AlN (P42/mnm), beryllium-for-aluminum substitution by ML-r²SCAN with HSE06 band edges (remark: further charges may be stable) → (0/1-) level's depth below the conduction band minimum 4.09 eV